Estimates for ideal, clean interfaces

With surrogate r²SCAN+rVV10, we obtain for a hexagonal tungsten mononitride (0001)/tetragonal Ca2ZnN2(001) stack (remark: this method failed a lab check: work of separation) an interface separation energy of 2.17 J/m^2. Calculations on a tetragonal pentaniobium trisilicide (100)/Chevrel-phase Mo3Te4(10-11) stack with surrogate r²SCAN+rVV10 yield an interface separation energy of 1.96 J/m^2. Calculations on a hexagonal magnesium(10-10)/titanium disilicide (001) (Fddd) stack with surrogate r²SCAN+rVV10 yield an interface separation energy of 1.72 J/m^2. Calculations on a fcc lead(111)/C15 ZrW2(111) stack with surrogate r²SCAN+rVV10 yield an interface separation energy of 2.98 J/m^2. With surrogate r²SCAN+rVV10, we obtain for a cubic TaIr3(111)/tetragonal La2Pd2O5(110) stack (remark: this method failed a lab check: work of separation) an interface separation energy of 2.1 J/m^2. With surrogate r²SCAN+rVV10, we obtain for Ce(111) on B-ended YB2(0001) (aluminium diboride structure) (remark: this method has passed no lab check, and failed one on pairs that react) a work of interfacial separation per unit area of 5.7 J/m^2. Calculations on a tetragonal titanium aluminide (001)/trigonal magnesium iodide (0001) stack with surrogate r²SCAN+rVV10 (remark: this method failed a lab check: work of separation) yield an interface separation energy of 0.42 J/m^2. With surrogate r²SCAN+rVV10, we obtain for Pt3Sn(111) in contact with palladium silicide (11−21) (Fe2P structure) (remark: this method has passed no lab check, and failed one on pairs that react) a work of interfacial separation per unit area of 3.02 J/m^2.